compound	space group	case	method	remark	result
CdZnS2	Pna21	point defect H_i, growth conditions most conducive to defect formation	ML-r²SCAN with HSE06 band edges	further charges may be stable	formation energy (EF = Eg/2) 1.51 eV
RTP (rubidium titanyl phosphate)	-	calculated at 300 K	ML-DFT-r2SCAN	-	lattice contribution to thermal conductivity in the isotopically pure limit 1.68 W/m·K
amorphous SiO2/HfO2 stack with an oxide layer whose cations are 75% magnesium and 25% praseodymium	-	-	ML-DFT-r2SCAN	a learned potential made the glass; this method failed a lab check; the HfO2 is largely crystalline	shift in threshold voltage -0.435 V
bilayer InSCl	-	-	ML-r²SCAN+rVV10	this method failed a lab check	separation work 0.210 J m-2
Ge2RuSe6	Pmn21	-	ML-r²SCAN+rVV10	-	estimated Eg 0.57 eV
Sc3As(010) surface	C2/c	-	ML-DFT-r2SCAN	-	WF 3.42 eV
a-GeSbSe (atomic ratio Ge:Sb:Se = 6:19:75)	-	-	ML-DFT-r2SCAN	a learned potential made the glass	static relative permittivity 16.0
Ra2HfTiO6	I4/m	point defect Nb_Hf	ML-DFT-HSE06	further charges may be stable	E(+/0) - E_VBM 3.51 eV
SrPt2Ge2	I4/mmm	neutral Pt vacancy, Pt-rich	ML-DFT-r2SCAN	-	defect formation energy 1.01 eV
P-3m1 Ag2F(10-10)/I-42d CdSnAs2(110) junction, fit 2	-	-	ML-r²SCAN+rVV10	this method failed a lab check	interface separation energy 1.31 J m-2
Au4Pd5In	Cmcm	-	ML-DFT-r2SCAN	-	enthalpy of formation -0.24 eV per atom
Ni6GeSb	P4/mmm	-	ML-DFT-r2SCAN	-	electron-phonon resistivity at 300 K 23.5 μΩ cm
BaBiVO6	P-31c	point defect Va_V	ML-r²SCAN with HSE06 band edges	further charges may be stable	E(+/0) - E_VBM 1.75 eV
a-Ti–Si–O (26.3 at.% Ti, 7 at.% Si and 66.7 at.% O)	-	-	ML-r²SCAN+rVV10	a learned potential made the glass	Young's modulus of elasticity 103 GPa
molybdenum ditelluride	P-6m2	point defect Nb_Mo, growth conditions most conducive to defect formation	ML-r²SCAN+rVV10 with HSE06 band edges	further charges may be stable	formation energy (EF = Eg/2) -0.09 eV
NiNb2Te2O10(10-1) surface	P-1	from the bulk band edges	ML-DFT-HSE06	-	E_vac − E_VBM 7.30 eV